Estimates for ideal, clean interfaces

[estimated r²SCAN+rVV10] orthorhombic Cu₂SnTe₃ (101) covered by trigonal TiTe₂ (0001): interfacial work of separation = 0.4 J m⁻²
[estimated r²SCAN+rVV10] P21/c Pd7Se2(10-1) on Pnma HfSi(210): interfacial work of separation = 3.2 J m⁻²
[estimated r²SCAN+rVV10] orthorhombic Rb₂Se₃ (110) covered by cubic NaCl (100): interfacial work of separation = 0.2 J m⁻²
[estimated r²SCAN+rVV10] hexagonal NbGe₂ (101̄1) covered by tetragonal CoPt (001): interfacial work of separation = 3.9 J m⁻²